{"formula": "In0.125Al0.625Ga0.25N/InxGa1−xN (x = 0.25) heterojunction, (10−10) orientation, at the in-plane lattice constant of Al0.6875Ga0.3125N", "xc": "ML-HSE06 + SOC", "remark": "this method failed a lab check", "conduction band step from In0.125Al0.625Ga0.25N to In0.25Ga0.75N [eV]": -0.88}
{"formula": "MgS0.875Se0.125/Al0.5625Ga0.4375As0.8125Sb0.1875 on Zn0.75Cd0.25Se(001)", "xc": "ML-HSE06 + SOC", "remark": "this method failed a lab check", "conduction band step from MgS0.875Se0.125 to Al0.5625Ga0.4375As0.8125Sb0.1875 [eV]": -0.03}
{"formula": "InxAl1−xSb (x = 0.3125)/CdS heterojunction, (001) orientation, at the in-plane lattice constant of AlP0.1875Sb0.8125", "xc": "ML-HSE06 + SOC", "remark": "this method failed a lab check", "conduction band step from In0.3125Al0.6875Sb to CdS [eV]": -1.03}
{"formula": "Cd0.6875Mg0.3125Se/In0.875Al0.125As on GaSb(001)", "xc": "ML-HSE06 + SOC", "remark": "this method failed a lab check", "conduction band step from Cd0.6875Mg0.3125Se to In0.875Al0.125As [eV]": -0.42}
{"formula": "Si1−xGex (x = 0.71875)/Ge heterojunction, (001) orientation, at the in-plane lattice constant of GaAs", "xc": "ML-HSE06 + SOC", "remark": "this method failed a lab check", "conduction band step from Si0.28125Ge0.71875 to Ge [eV]": 0.06}
{"formula": "In0.25Ga0.75As0.125Sb0.875/GaAs1−xSbx (x = 0.5625) heterojunction, (110) orientation, at the in-plane lattice constant of InP", "xc": "ML-HSE06 + SOC", "remark": "this method failed a lab check", "conduction band step from In0.25Ga0.75As0.125Sb0.875 to GaAs0.4375Sb0.5625 [eV]": -0.05}
{"formula": "In0.0625Al0.9375As0.6875P0.3125/In0.3125Al0.6875As0.8125P0.1875 heterojunction, (001) orientation, at the in-plane lattice constant of InP", "xc": "ML-HSE06 + SOC", "remark": "this method failed a lab check", "conduction band step from In0.0625Al0.9375As0.6875P0.3125 to In0.3125Al0.6875As0.8125P0.1875 [eV]": 0.27}
{"formula": "Al0.625Ga0.375As0.3125P0.6875/InAs heterojunction, (001) orientation, at the in-plane lattice constant of AlP0.8125Sb0.1875", "xc": "ML-HSE06 + SOC", "remark": "this method failed a lab check", "conduction band step from Al0.625Ga0.375As0.3125P0.6875 to InAs [eV]": -0.61}
{"formula": "Si1−xGex (x = 0.75)/Si1−xSnx (x = 0.0625) heterojunction, (001) orientation, at the in-plane lattice constant of InP", "xc": "ML-HSE06 + SOC", "remark": "this method failed a lab check", "conduction band step from Si0.25Ge0.75 to Si0.9375Sn0.0625 [eV]": -0.32}
{"formula": "InxGa1−xP (x = 0.5)/ZnS0.125Se0.8125Te0.0625 heterojunction, (001) orientation, at the in-plane lattice constant of In0.375Ga0.625P", "xc": "ML-HSE06 + SOC", "remark": "this method failed a lab check", "conduction band step from In0.5Ga0.5P to ZnS0.125Se0.8125Te0.0625 [eV]": -0.03}
{"formula": "AlAs/Al0.25Ga0.75As on In0.0625Al0.9375As(001)", "xc": "ML-HSE06 + SOC", "remark": "this method failed a lab check", "conduction band step from AlAs to Al0.25Ga0.75As [eV]": 0.02}
{"formula": "InxGa1−xAs (x = 0.8125)/InAs1−xPx (x = 0.875) heterojunction, (001) orientation, at the in-plane lattice constant of In0.375Ga0.625As", "xc": "ML-HSE06 + SOC", "remark": "this method failed a lab check", "conduction band step from In0.8125Ga0.1875As to InAs0.125P0.875 [eV]": 0.37}
{"formula": "Zn0.6875Cd0.3125Se/Ge on Zn0.75Cd0.25Se(001)", "xc": "ML-HSE06 + SOC", "remark": "this method failed a lab check", "conduction band step from Zn0.6875Cd0.3125Se to Ge [eV]": 0.00}
{"formula": "In0.3125Al0.6875As0.375Sb0.625/In0.1875Al0.4375Ga0.375Sb heterojunction, (001) orientation, at the in-plane lattice constant of GaSb", "xc": "ML-HSE06 + SOC", "remark": "this method failed a lab check", "conduction band step from In0.3125Al0.6875As0.375Sb0.625 to In0.1875Al0.4375Ga0.375Sb [eV]": 0.11}
{"formula": "GaP/AlxGa1−xAs (x = 0.5625) heterojunction, (110) orientation, at the in-plane lattice constant of GaP", "xc": "ML-HSE06 + SOC", "remark": "this method failed a lab check", "conduction band step from GaP to Al0.5625Ga0.4375As [eV]": -0.44}
{"formula": "In0.1875Al0.0625Ga0.75Sb/InAs0.9375Sb0.0625 on AlAs0.0625Sb0.9375(001)", "xc": "ML-HSE06 + SOC", "remark": "this method failed a lab check", "conduction band step from In0.1875Al0.0625Ga0.75Sb to InAs0.9375Sb0.0625 [eV]": -0.85}
{"formula": "Hg0.4375Zn0.5625S0.875Te0.125/GaSb heterojunction, (001) orientation, at the in-plane lattice constant of GaSb", "xc": "ML-HSE06 + SOC", "remark": "this method failed a lab check", "conduction band step from Hg0.4375Zn0.5625S0.875Te0.125 to GaSb [eV]": 0.79}
{"formula": "In0.5Ga0.5As0.9375Sb0.0625/InP heterojunction, (001) orientation, at the in-plane lattice constant of Hg0.625Mg0.375S", "xc": "ML-HSE06 + SOC", "remark": "this method failed a lab check", "conduction band step from In0.5Ga0.5As0.9375Sb0.0625 to InP [eV]": 0.27}
{"formula": "Cd0.1875Mg0.8125S0.6875Te0.3125/Al0.75Ga0.25As0.0625Sb0.9375 on Hg0.4375Mg0.5625Se(001)", "xc": "ML-HSE06 + SOC", "remark": "this method failed a lab check", "conduction band step from Cd0.1875Mg0.8125S0.6875Te0.3125 to Al0.75Ga0.25As0.0625Sb0.9375 [eV]": 0.39}
{"formula": "In0.3125Ga0.6875As0.375Sb0.625/AlSb heterojunction, (110) orientation, at the in-plane lattice constant of InP", "xc": "ML-HSE06 + SOC", "remark": "this method failed a lab check", "conduction band step from In0.3125Ga0.6875As0.375Sb0.625 to AlSb [eV]": 0.24}
{"formula": "In0.5Ga0.5As0.6875Sb0.3125/Al0.9375Ga0.0625As0.0625Sb0.9375 heterojunction, (001) orientation, at the in-plane lattice constant of InAs", "xc": "ML-HSE06 + SOC", "remark": "this method failed a lab check", "conduction band step from In0.5Ga0.5As0.6875Sb0.3125 to Al0.9375Ga0.0625As0.0625Sb0.9375 [eV]": 1.11}
{"formula": "InxAl1−xSb (x = 0.375)/In0.125Al0.1875Ga0.6875As heterojunction, (001) orientation, at the in-plane lattice constant of AlP", "xc": "ML-HSE06 + SOC", "remark": "this method failed a lab check", "conduction band step from In0.375Al0.625Sb to In0.125Al0.1875Ga0.6875As [eV]": 0.44}
{"formula": "GaAs1−xPx (x = 0.0625)/GaAs heterojunction, (001) orientation, at the in-plane lattice constant of AlAs", "xc": "ML-HSE06 + SOC", "remark": "this method failed a lab check", "conduction band step from GaAs0.9375P0.0625 to GaAs [eV]": -0.03}
{"formula": "InxAl1−xAs (x = 0.5)/In0.25Al0.75As0.3125Sb0.6875 heterojunction, (110) orientation, at the in-plane lattice constant of In0.5625Al0.4375P", "xc": "ML-HSE06 + SOC", "remark": "this method failed a lab check", "conduction band step from In0.5Al0.5As to In0.25Al0.75As0.3125Sb0.6875 [eV]": -0.09}
{"formula": "ZnxCd1−xSe (x = 0.375)/GaAs1−xPx (x = 0.25) heterojunction, (001) orientation, at the in-plane lattice constant of InP", "xc": "ML-HSE06 + SOC", "remark": "this method failed a lab check", "conduction band step from Zn0.375Cd0.625Se to GaAs0.75P0.25 [eV]": 0.21}
{"formula": "InxGa1−xAs (x = 0.5)/InxAl1−xP (x = 0.3125) heterojunction, (001) orientation, at the in-plane lattice constant of In0.8125Ga0.1875P", "xc": "ML-HSE06 + SOC", "remark": "this method failed a lab check", "conduction band step from In0.5Ga0.5As to In0.3125Al0.6875P [eV]": 0.43}
{"formula": "In0.25Al0.3125Ga0.4375As/InxGa1−xAs (x = 0.5625) heterojunction, (001) orientation, at the in-plane lattice constant of InAs", "xc": "ML-HSE06 + SOC", "remark": "this method failed a lab check", "conduction band step from In0.25Al0.3125Ga0.4375As to In0.5625Ga0.4375As [eV]": -0.39}
{"formula": "InxGa1−xSb (x = 0.1875)/InxGa1−xAs (x = 0.9375) heterojunction, (110) orientation, at the in-plane lattice constant of InP", "xc": "ML-HSE06 + SOC", "remark": "this method failed a lab check", "conduction band step from In0.1875Ga0.8125Sb to In0.9375Ga0.0625As [eV]": -0.67}
{"formula": "CdSe1−xTex (x = 0.0625)/Hg0.5625Cd0.4375Se0.9375Te0.0625 heterojunction, (110) orientation, at the in-plane lattice constant of InAs", "xc": "ML-HSE06 + SOC", "remark": "this method failed a lab check", "conduction band step from CdSe0.9375Te0.0625 to Hg0.5625Cd0.4375Se0.9375Te0.0625 [eV]": -0.64}
{"formula": "Al0.25Ga0.75As0.6875P0.3125/In0.5Al0.375Ga0.125P heterojunction, (001) orientation, at the in-plane lattice constant of Al0.75Ga0.25P", "xc": "ML-HSE06 + SOC", "remark": "this method failed a lab check", "conduction band step from Al0.25Ga0.75As0.6875P0.3125 to In0.5Al0.375Ga0.125P [eV]": -0.28}
{"formula": "CdS/In0.25Al0.75P on GaAs(110)", "xc": "ML-HSE06 + SOC", "remark": "this method failed a lab check", "conduction band step from CdS to In0.25Al0.75P [eV]": 0.72}
{"formula": "Si0.8125Ge0.1875/Si0.25Ge0.75 on Ge(001)", "xc": "ML-HSE06 + SOC", "remark": "this method failed a lab check", "conduction band step from Si0.8125Ge0.1875 to Si0.25Ge0.75 [eV]": 0.55}